Surrogate-model predictions

monoclinic zirconium(IV) oxide, pair made of beryllium replacing zirconium and interstitial copper by estimated hybrid DFT (HSE06) => pair binding energy (> 0 is attractive) for neutral pair from neutral constituents 6.59 eV
anatase titanium(IV) oxide, migration of the zinc interstitial, 3+ charge state by estimated DFT (r2SCAN) => migration barrier 1 eV